Surrogate-model predictions

Crystal	Symmetry	Case	Theory	Result
Al2O3	C2/m	Mn_int^+3, θ-phase	ML-predicted r2SCAN	energy barrier for diffusion (excluding formation) 0.94 eV
LiTaO3	R3c	Mn migration by the interstitial mechanism, rhombohedral, charge +2	ML-predicted HSE06	energy barrier for diffusion (excluding formation) 1.8 eV
zircon-type ZrSiO<sub>4</sub>	I4<sub>1</sub>/amd	migration of the vanadium interstitial, q=+2	ML-r2SCAN	migration barrier 0.98 eV
SnO	P4/nmm	interstitial As atoms with charge -1, tetragonal	surrogate HSE06	hopping barrier for long-range diffusion 0.89 eV
zinc-blende CdTe	-	diffusing N interstitials, q = -1	ML-predicted r2SCAN	migration barrier 0.91 eV
Cu	-	Cd_Cu + V_Cu complex, fcc	ML-r2SCAN	migration barrier 0.84 eV
Si3N4	P63/m	interstitial Nb diffusion, β-phase, charge +2	surrogate r2SCAN	long-range migration barrier 0.7 eV
TiO2	P42/mnm	Sb interstitial carrying total charge +1, rutile	estimated HSE06	energy barrier for diffusion (excluding formation) 1.21 eV